Estimates, from a fitted model

ML-estimated heat of formation [eV per atom]
Sn4CoGa4Te6S23 -0.44
PrFO -4.2
Mg3CeBr9 -1.9
ScTeI -1.4
PCu4 -0.08
Sn2NiP2O10 -2.2
NCl3 0.09
Nd2P -1.2
CaSb -1.0
Mg0.3Fe0.7S -0.8
BaGa12O19 -2.3
NaScCu2Cl6 -1.7
NdRbF4 -4.0
BeSn3K2F10 -2.7
GaNa3F6 -3.1
SmCoS0.3O2.682 -2.6